Surrogate-model predictions for real and hypothetical materials:

We ran ML-r2SCAN meta-GGA on the (01-13) surface plane of K2Cl (P-3m1) and found that its workfunction is 2.08 eV.
We ran ML-HSE06 hybrid DFT on the (100) surface plane of Bi3ScTe6 (P2_1/m) (from the bulk band edges) and found that its E_vac − E_VBM is 4.80 eV.
We ran an ML model of a dielectric-dependent hybrid + spin-orbit coupling on CaSnO3/Ba0.5Sr0.5TiO3 on SrTiO3(001) (remark: this method failed a lab check) and found that its electron barrier from CaSnO3 into Ba0.5Sr0.5TiO3 is -0.77 eV.
When Cl dissolved in Mo at 600 K is calculated with ML-r2SCAN meta-GGA, the grain-boundary segregation free energy ΔG_seg is -2.25 eV.
When MnCrO3 (R-3) is calculated with ML-PBEsol+U, the static k value is 15.9.
We ran ML-r2SCAN+rVV10 with HSE06 band edges on cubic SrZrO3(110)/rhombohedral NaInS2(10-14), lattice match 2 and found that its hole barrier from SrZrO3 into NaInS2 is -1.28 eV.
We ran ML-r2SCAN meta-GGA on SrIn3NiGe2RuPt3 (I-4m2) and found that its predicted energy gap is 0.00 eV.
When bilayer NbPdTe5 is calculated with ML-r2SCAN+rVV10 (remark: this method failed a lab check), the work of adhesion is 0.357 J m-2.
We ran ML-r2SCAN meta-GGA on Cd on amorphous SiO2 (remark: a learned potential made the glass) and found that its work of separation with slabs frozen at the interface geometry is 0.07 J m-2.
We ran ML-r2SCAN+rVV10 with HSE06 band edges on a cubic NdSe(100)/tetragonal CuAlSe2(110) Schottky contact (remark: this method failed a lab check; 4f levels left out) and found that its n-SBH is 0.80 eV.
When melt-quenched amorphous Y0.73Al0.27O1.5 is calculated with ML-r2SCAN with HSE06's shift (remark: a learned potential made the glass; this method failed a lab check), the predicted optical gap E_opt from Tauc extrapolation is 5.44 eV.
When the (110) surface plane of CsO3 (Imm2) (from the bulk band edges) is calculated with ML-HSE06 hybrid DFT, the E_vac − E_VBM is 5.78 eV.
We ran ML-r2SCAN meta-GGA on Al at infinite dilution in Ni (Fd-3m) and found that its solution energy referenced to the solute's elemental chemical potential is -1.52 eV.
When the (130) surface plane of ZrFe2BC (Cmcm) is calculated with ML-r2SCAN meta-GGA, the E_surf is 2.28 J m-2.
We ran an ML model of a dielectric-dependent hybrid + spin-orbit coupling on the LaGa0.75Sc0.25O3/PbHfO3 heterojunction on K0.5Ag0.5Nb0.75Sb0.25O3(001) (remark: this method failed a lab check) and found that its electron barrier from LaGa0.75Sc0.25O3 into PbHfO3 is -2.45 eV.
When the Rh(001)/HfGeO4(001) interface is calculated with ML-r2SCAN+rVV10 (remark: this method failed a lab check), the interfacial work of separation is 1.56 J m-2.